Estimates for ideal, clean interfaces

| Compound | Theory | Remark | Result |
|---|---|---|---|
| cubic Mo3Ga(100) on a cubic VH2(111) substrate | estimated r2SCAN+rVV10 | - | separation work 3.17 J m-2 |
| hexagonal AlB2(0001) on a hexagonal LaGa2(0001) substrate | estimated r2SCAN+rVV10 | - | separation work 3.22 J m-2 |
| cubic NaCl(100) on an orthorhombic NdRhO3(001) substrate | estimated r2SCAN+rVV10 | - | separation work 0.57 J m-2 |
| cubic LaH2(110) on a monoclinic BaTi2O5(10-1) substrate | estimated r2SCAN+rVV10 | this method failed a lab check: work of separation | separation work 1.91 J m-2 |
| cubic TiW(100) [bcc (100)] on a cubic Li3Sb(110) substrate | estimated r2SCAN+rVV10 | this method failed a lab check: work of separation | separation work 1.65 J m-2 |
| FeB-type TiSi(001)–CuAu(101) interface | estimated r2SCAN+rVV10 | this method has passed no lab check, and failed one on pairs that react | ideal work of separation (W_sep) 2.79 J m-2 |
| rhombohedral SnSb2Te4(0001) on a monoclinic YNbO4(010) substrate | estimated r2SCAN+rVV10 | - | separation work 0.27 J m-2 |
| cubic TmTl(100) on an orthorhombic Sr2Ge(001) substrate | estimated r2SCAN+rVV10 | this method failed a lab check: work of separation | separation work 1.51 J m-2 |
| Fd-3m LaRh2(111) on I-4 InPS4(100) | estimated r2SCAN+rVV10 | this method failed a lab check: work of separation | separation work 3.07 J m-2 |
| FeB-type HfSi(111)–Y(0001) interface | estimated r2SCAN+rVV10 | this method has passed no lab check, and failed one on pairs that react | ideal work of separation (W_sep) 2.72 J m-2 |
| Fd-3m LuIr2(100) on Fm-3m Cu(111) | estimated r2SCAN+rVV10 | - | separation work 3.64 J m-2 |
| cubic SiC2N4(111) on a rhombohedral CaSnO3(0001) substrate | estimated r2SCAN+rVV10 | - | separation work 1.38 J m-2 |
| Fd-3m NdPt2(110) on P213 CoSi(110) | estimated r2SCAN+rVV10 | - | separation work 3.16 J m-2 |
| Fm-3m Ca(100) on P63/m Nb3Se4(10-10) | estimated r2SCAN+rVV10 | - | separation work 1.53 J m-2 |
| Li(110) on Li-ended LiAlO2(101) (γ-LiAlO2 structure) | estimated r2SCAN+rVV10 | this method failed a lab check: a work of adhesion's change between two substrates | ideal work of separation (W_sep) 0.86 J m-2 |
| Fm-3m CoSi2(110) on Im-3m Cs(110) | estimated r2SCAN+rVV10 | - | separation work 1.17 J m-2 |
| Sn-terminated 211 MAX-type Ti2SnC(0001)–In(101) interface | estimated r2SCAN+rVV10 | this method has passed no lab check, and failed one on pairs that react | ideal work of separation (W_sep) 1.36 J m-2 |
| orthorhombic WP2(010) on an orthorhombic InOF(011) substrate | estimated r2SCAN+rVV10 | this method failed a lab check: work of separation | separation work 0.85 J m-2 |
| orthorhombic Ba2ZnBi2(010) on a tetragonal CaWO4(001) substrate | estimated r2SCAN+rVV10 | - | separation work 0.67 J m-2 |
| hexagonal LaZn5(0001) on a tetragonal CuAu(001) substrate | estimated r2SCAN+rVV10 | - | separation work 3.28 J m-2 |
| cubic YMg(100) on a cubic SrTiO3(100) substrate | estimated r2SCAN+rVV10 | this method failed a lab check: work of separation | separation work 3.76 J m-2 |
| tetragonal In(101) on an orthorhombic RuAl2(111) substrate | estimated r2SCAN+rVV10 | this method failed a lab check: work of separation | separation work 1.72 J m-2 |
| cubic Na2S(111) on a tetragonal La2O2Te(102) substrate | estimated r2SCAN+rVV10 | - | separation work 0.57 J m-2 |
| cubic Bi2Sn2O7(110) on a cubic RbH(110) substrate | estimated r2SCAN+rVV10 | - | separation work 1.04 J m-2 |